Machine-learning estimates, not calculations

Crystal	System	Functional	Result
ferroelectric orthorhombic HfO2	Al on Hf's site next to P on O's site	estimated HSE06	complex binding energy for total charge 0 1.37 eV
4H-SiC	substitutional F on the C sublattice beside B replacing a Si atom	ML-estimated HSE06	fixed-charge binding energy (q = +1) 2.53 eV
α-Al2O3	complex of the Si_Al substitutional defect and one P atom in place of a host O atom at nearest-neighbour separation	ML-HSE06	neutral binding energy 5.2 eV